Surrogate-model predictions for materials that may not exist:

With ML-DFT-r2SCAN, we obtain for SrPrAgZn [F-43m] a plasma frequency of 3.96 eV.

With ML-r²SCAN+rVV10, we obtain for Zr2Pd2H7 [Cmmm] a plasma frequency of 3.86 eV.

Calculations on Mn3GaFe6Cu2 [P4/mmm] with ML-DFT-r2SCAN yield a plasma frequency of 3.98 eV.

With ML-DFT-r2SCAN, we obtain for monoclinic La12Y2Zn5Sn2 intermetallic [Cm, #8] a plasma frequency of 1.44 eV.

Calculations on La4InGa [P-31m] with ML-DFT-r2SCAN yield a plasma frequency of 2.66 eV.

Calculations on trigonal NbAu3Zn2 intermetallic [P3, #143] with ML-DFT-r2SCAN yield a plasma frequency of 4.29 eV.

Calculations on monoclinic Pu5Mn6Si6C3 [C2/m, #12] with ML-DFT-r2SCAN yield a plasma frequency of 1.00 eV.

With ML-DFT-r2SCAN, we obtain for SrLa10Ga5Sn2BAu2 [P1] a plasma frequency of 1.28 eV.

Calculations on orthorhombic Y8Zn2Si4Ge [Immm, #71] with ML-DFT-r2SCAN yield a plasma frequency of 1.99 eV.

Calculations on Pt3Pd4Cu2 [C2/m] with ML-DFT-r2SCAN yield a plasma frequency of 4.02 eV.

With ML-DFT-r2SCAN, we obtain for monoclinic Gd6Am3Mn8Co16 intermetallic [P2_1/c, #14] a plasma frequency of 1.72 eV.

Calculations on SrPd2Al [Pnma] with ML-DFT-r2SCAN yield a plasma frequency of 3.69 eV.

With ML-DFT-r2SCAN, we obtain for cubic La4Ir7Sn6 intermetallic [Im-3m, #229] a plasma frequency of 2.50 eV.

With ML-DFT-r2SCAN, we obtain for monoclinic Si2SnSb3Pd4Pt2 [P2_1/c, #14] a plasma frequency of 3.94 eV.

Calculations on tetragonal La2MgAg3Ga4 intermetallic [P-4m2, #115] with ML-DFT-r2SCAN yield a plasma frequency of 4.67 eV.

With ML-DFT-r2SCAN, we obtain for rhombohedral Ag2Zn17 intermetallic [R-3m, #166] a plasma energy in r2SCAN of 5.84 eV.

Calculations on orthorhombic Mg3Ti3As6W2C12N3 [Amm2, #38] with ML-DFT-r2SCAN yield a plasma frequency of 2.51 eV.

With ML-DFT-r2SCAN, we obtain for tetragonal Mn3Rh4In intermetallic [I4/mmm, #139] a plasma frequency of 3.72 eV.

With ML-DFT-r2SCAN, we obtain for tetragonal BeZr4Rh5 intermetallic [P4/mmm, #123] a plasma frequency of 4.93 eV.

With ML-DFT-r2SCAN, we obtain for tetragonal BaCuIn3 intermetallic [I4mm, #107] a plasma frequency of 5.32 eV.

Calculations on rhombohedral TiBeC (titanium beryllium carbide) [R-3m, #166] with ML-DFT-r2SCAN yield a plasma frequency of 3.35 eV.

Calculations on tetragonal FePd14Sn intermetallic [P4/mmm, #123] with ML-DFT-r2SCAN yield a plasma frequency of 4.35 eV.

With ML-DFT-r2SCAN, we obtain for hexagonal Y4Ni3 intermetallic [P6/mmm, #191] a plasma frequency of 2.87 eV.

With ML-DFT-r2SCAN, we obtain for triclinic Mn3Cu2Ir6 intermetallic [P-1, #2] a plasma frequency of 2.51 eV.